Approximate values from a learned model for possibly hypothetical materials (not calculations).

ML-r²SCAN+rVV10 run on glassy Sn₁₇Ge₁₂As₂₄Te₄₇ (remark: a learned potential made the glass) finished: Young's modulus = 24.9 GPa